Surrogate-model predictions

crystal  functional  remark  result
tetragonal Pt3Ge(112)/tetragonal CuInS2(110)  ML-estimated r2SCAN+rVV10  this method failed a lab check: work of separation  work per unit area to separate the interface into two free surfaces 1.52 J/m^2
orthorhombic YGe3(010)/tetragonal Ni3P(110)  ML-estimated r2SCAN+rVV10  -  work per unit area to separate the interface into two free surfaces 2.8 J/m^2
Fd-3m YPt2(110) on R-3m RbPrSe2(10-14)  ML-estimated r2SCAN+rVV10  this method failed a lab check: work of separation  work per unit area to separate the interface into two free surfaces 1.19 J/m^2
I4/mmm NbPd3(001) on F-43m AlAs(110)  ML-estimated r2SCAN+rVV10  this method failed a lab check: work of separation  work per unit area to separate the interface into two free surfaces 2.57 J/m^2
cubic GaN(100)/orthorhombic BiF3(010)  ML-estimated r2SCAN+rVV10  -  work per unit area to separate the interface into two free surfaces 2.69 J/m^2
cubic Cu3Au(100)/tetragonal Mo5Si3(110)  ML-estimated r2SCAN+rVV10  -  work per unit area to separate the interface into two free surfaces 3.77 J/m^2
cubic Pd13Te3(111)/hexagonal Ti2GaC(0001)  ML-estimated r2SCAN+rVV10  -  work per unit area to separate the interface into two free surfaces 4.23 J/m^2
cubic YPt3(110)/tetragonal AuI(001)  ML-estimated r2SCAN+rVV10  this method failed a lab check: work of separation  work per unit area to separate the interface into two free surfaces 1.06 J/m^2
P63/mmc Pm(0001) on Fm-3m Rh(111)  ML-estimated r2SCAN+rVV10  -  work per unit area to separate the interface into two free surfaces 4.35 J/m^2
Pm-3m TiRu(111) on P63/mmc Hf(0001)  ML-estimated r2SCAN+rVV10  -  work per unit area to separate the interface into two free surfaces 4.85 J/m^2
Pa-3 PtAs2(100) on P4/nmm PrOBr(001)  ML-estimated r2SCAN+rVV10  -  work per unit area to separate the interface into two free surfaces 0.58 J/m^2
tetragonal BaWO4(001)/tetragonal Sr3Ti2O7(001)  ML-estimated r2SCAN+rVV10  -  work per unit area to separate the interface into two free surfaces 0.84 J/m^2
C2/m CoGe(110) on P63/mmc Ho(10-10)  ML-estimated r2SCAN+rVV10  -  work per unit area to separate the interface into two free surfaces 3.59 J/m^2
rhombohedral SrSn2As2(0001)/cubic BaF2(110)  ML-estimated r2SCAN+rVV10  this method failed a lab check: work of separation  work per unit area to separate the interface into two free surfaces 0.2 J/m^2
Hf(0001)/Sc-terminated ScB2(0001) interface  ML-estimated r2SCAN+rVV10  this method has passed no lab check, and failed one on pairs that react  reversible work per unit area to separate the interface into two free surfaces 3.16 J/m^2
cubic NdSe(100)/half-Heusler TaRuSb(110)  ML-estimated r2SCAN+rVV10  this method failed a lab check: work of separation  work per unit area to separate the interface into two free surfaces 1.9 J/m^2